Surrogate-model predictions

At the surrogate r2SCAN level, Mn migration by the vacancy mechanism in In2O3 (Ia-3) (bixbyite, on In's site, paired with a vacancy of In, charge -3) shows a migration barrier of 2.08 eV.